Estimates, from a fitted model

# ML-estimated refractive index
PF3: 1.33
Nb0.76Ta0.24BO4: 2.27
SbGe6O10: 1.97
KCrGe2O6: 1.82
Cd5CrTa4B2O21: 2.07
NiIn2Se4: 3.09
CuBaSeO4: 1.82
RbBiF4: 1.61
Sr3Pr2Cl2O5: 1.90
Zn2Eu3O5: 2.24
RhKS2: 3.00
RbB5PbO9: 1.71
BaBr2O7Na2: 1.63
LaNaO2: 1.89
Ga2CaSi5O14: 1.61
GaScTe3 [No. 36]: 3.44
Zn5Li2Si4O14: 1.66
Cd7N3F5: 2.17
Ho2Lu6Fe3Sn2O19: 2.07
SeF6 [Im-3m]: 1.31
MgLi6Se4N16: 1.92
(PH4)2SiCl6: 1.63
RbIBr2: 1.82
SrH2O2: 1.58
Na2BiH4ClO4: 1.70
N2H8PtCl4: 1.77
FeAlO5Mo: 2.07
Ca2KBO3F2 [No. 155]: 1.53
Mg5.6Zn1.4Si3O12I2: 1.68
KScTi2O6: 2.19
ZrRb2Si6O15: 1.59
NaGaGeSe4 [I-42d]: 2.41